Estimates from a network trained on simulations for materials that may not exist (not first-principles results).

Ge(111) (Fd-3m) covered by CaZnF4(001) (I4_1/a) / ML-r2SCAN+rVV10 with HSE06 band edges / valence-band edge of the film above that of the substrate -5.97 eV
tetragonal ordered Na0.8Li0.2F in I4/m / ML-r2SCAN+rVV10 / formation energy -3.02 eV/atom
amorphous Al51Co49 oxynitride with 25% N / ML-r2SCAN+rVV10 (remark: a learned potential made the glass) / Young's modulus of elasticity 142 GPa
trigonal NaLiMnSe2 in P3m1 / ML-r²SCAN / electron effective mass 2.58 m0
orthorhombic GdB in Cmcm, V_B (q = 0), in the boron-rich limit / ML-GGA-PBEsol / formation enthalpy 1.84 eV
amorphous Zn0.65Ba0.35O / ML-r2SCAN+rVV10 (remark: a learned potential made the glass) / energy of formation -2.04 eV/atom
amorphous Zr0.34Ti0.33La0.33O1.835 / ML-r2SCAN+rVV10 (remark: a learned potential made the glass) / mass per unit volume 5.33 g/cm³
rhombohedral CdPtF6 in R-3, Pt/Cd site exchange, charge: 0 / ML-r²SCAN / defect formation energy E_form of a closely spaced antisite pair 2.75 eV
orthorhombic SrScInO4 in Pmc2_1, (010) facet, from the bulk band edges / ML-r²SCAN / ionization potential (IP) 6.35 eV
amorphous Ge0.15As0.31Se0.36S0.18 / ML-r²SCAN (remark: a learned potential made the glass) / static relative permittivity 9.4
Fm-3m NbC(100) on Fm-3m CdF2(111) / ML-r2SCAN+rVV10 (remark: this method failed a lab check) / interfacial work of separation 1.06 J/m²
orthorhombic CsMgAlF6 in Imma / ML-r²SCAN / shear modulus of elasticity 42.1 GPa
largely disordered Ni3Sr on a-HfO2 / ML-r²SCAN (remark: a learned potential made the glass) / work of separation W_sep without relaxation 2.88 J/m²
ScAlN2(010) (Pmc2_1) [wurtzite (10-10)] covered by OsAl2(001) (I4/mmm) / ML-r2SCAN+rVV10 with HSE06 band edges / valence-band edge of the film above that of the substrate 2.17 eV
monoclinic Sr2Ir3Al9 in C2/c / ML-r²SCAN / predicted VBM–CBM gap 0.00 eV
triclinic ScAl28Ga3S48 in P-1 / ML-G0W0 with spin-orbit coupling / predicted VBM–CBM gap 3.51 eV
trigonal Y2O2Te in P-3m1 / ML-HSE / predicted VBM–CBM gap 1.31 eV
hexagonal Ti3F2Ge3 in P-62m / ML-r²SCAN / formation energy -1.26 eV/atom
Al in contact with H-terminated diamond(111) / ML-r²SCAN / interfacial energy 0.11 J/m²
junction between InGaAs (In fraction 0.8125) and InAlSb (In fraction 0.125), (001) orientation, at the in-plane lattice constant of In0.75Al0.25As / ML-HSE06 + SOC (remark: this method failed a lab check) / conduction-band edge of the second layer above that of the first layer 1.15 eV
AlAs0.4375Sb0.5625/GaAs0.5Sb0.5 on Ge(110) / ML-HSE06 + SOC (remark: this method failed a lab check) / valence-band edge of the first layer above that of the second layer -0.36 eV
monoclinic C11H16O8 in P2_1, (100) facet / ML-r²SCAN / E_surf 0.10 J/m²
Ga2O3(100) (C2/m) covered by RbDyS2(10-14) (R-3m) / ML-r2SCAN+rVV10 with HSE06 band edges (remark: 4f levels left out) / valence-band edge of the film above that of the substrate 2.30 eV
orthorhombic Zr3Rh3In in Cmcm / ML-r²SCAN / ω_p 3.18 eV
junction between SiGe (Ge fraction 0.4375) and SiGe (Ge fraction 0.75), (110) orientation, at the in-plane lattice constant of Ge / ML-HSE06 + SOC (remark: this method failed a lab check) / conduction-band edge of the second layer above that of the first layer 0.17 eV
amorphous Ga0.14Si0.07Te0.53Se0.26 / ML-HSE (remark: a learned potential made the glass) / predicted band gap excluding tail states 1.47 eV
orthorhombic MgSnH6Ru4 in Pnnm, (010) facet / ML-r²SCAN / adsorption energy E_ads of H at the r2SCAN level -0.24 eV
SnS2 in P63mc, Mn on Sn's site / an ML model of the study of a defect (r2SCAN+rVV10, against HSE06's band edges) (remark: further charges may be stable) / defect formation enthalpy at mid-gap E_F under the growth conditions most favourable to the defect 0.39 eV
monoclinic ordered KLuMo0.5W1.5O8 in C2/c / ML-HSE / high-frequency dielectric constant 3.64
monoclinic MgAl3GeN5 in Pm / ML-r²SCAN / effective mass of a hole (m*_h) 1.79 m0
trigonal GeS2 in P-3m1, N_S / ML-r2SCAN+rVV10 with HSE06 band edges (remark: further charges may be stable) / (0/-) level relative to the valence band maximum 0.90 eV
a-SiO2/a-HfO2 interface with Sn–Sm oxide interlayer (cation ratio 75:25) / ML-r²SCAN (remark: a learned potential made the glass; this method failed a lab check; the HfO2 is largely crystalline) / threshold voltage shift -0.137 V